Machine-learning estimates, not calculations

We ran ML-predicted r²SCAN+rVV10 on I4/mmm TaNi2(110) on C2/m As2Te3(001) (remark: this method failed a lab check: work of separation) and found that its work of interfacial separation is 2.46 J/m^2. We ran ML-predicted r²SCAN+rVV10 on a P6/mmm BaAg5(0001)/Fm-3m Al(110) stack and found that its work of interfacial separation is 1.84 J/m^2. We ran ML-predicted r²SCAN+rVV10 on a Pnma CaSnO3(010)/P-3m1 CaZn2As2(10-11) stack and found that its work of interfacial separation is 1.38 J/m^2. We ran ML-predicted r²SCAN+rVV10 on a P-6m2 NbN(10-10)/P-3m1 SrZn2As2(0001) stack (remark: this method failed a lab check: work of separation) and found that its work of interfacial separation is 0.78 J/m^2. When a Fm-3m LaSe(100)/Pm-3m CoGa(110) stack is calculated with ML-predicted r²SCAN+rVV10, the work of interfacial separation is 1.74 J/m^2. We ran ML-predicted r²SCAN+rVV10 on Fm-3m Cu(110) on R-3m CsICl2(10-11) (remark: this method failed a lab check: work of separation) and found that its work of interfacial separation is 1.63 J/m^2. When an Im-3m Nb(110)/R-3m KLaTe2(10-11) stack is calculated with ML-predicted r²SCAN+rVV10 (remark: this method failed a lab check: work of separation), the work of interfacial separation is 1.2 J/m^2. When a P-3m1 MgBr2(0001)/R-3c TeO3(10-11) stack is calculated with ML-predicted r²SCAN+rVV10, the work of interfacial separation is 0.2 J/m^2. We ran ML-predicted r²SCAN+rVV10 on a P3121 IrGe4(0001)/P-3m1 BaMg2Sb2(0001) stack (remark: this method failed a lab check: work of separation) and found that its work of interfacial separation is 1.14 J/m^2. We ran ML-predicted r²SCAN+rVV10 on an I4/mmm In(001)/I4/mmm NbPd3(112) stack and found that its work of interfacial separation is 2.55 J/m^2. When a Pa-3 PdAs2(110)/P21/m TiS3(001) stack is calculated with ML-predicted r²SCAN+rVV10 (remark: this method failed a lab check: work of separation), the work of interfacial separation is 0.42 J/m^2. We ran ML-predicted r²SCAN+rVV10 on a P4/nmm LaCuOSe(100)/R3m BaTiO3(11-20) stack and found that its work of interfacial separation is 1.07 J/m^2. We ran ML-predicted r²SCAN+rVV10 on Fm-3m PtSn2(111) on Fm-3m ThN(111) and found that its work of interfacial separation is 2.46 J/m^2. When a Fm-3m VN(100)/Pmmn Cu3Al(021) stack is calculated with ML-predicted r²SCAN+rVV10, the work of interfacial separation is 1.66 J/m^2. We ran ML-predicted r²SCAN+rVV10 on a Fd-3m YIr2(110)/Fd-3m LiGa(110) stack and found that its work of interfacial separation is 3.09 J/m^2. We ran ML-predicted r²SCAN+rVV10 on P-4m2 Ga2AsP(100) [zincblende (110)] on Pnma LaScO3(100) and found that its work of interfacial separation is 1.43 J/m^2.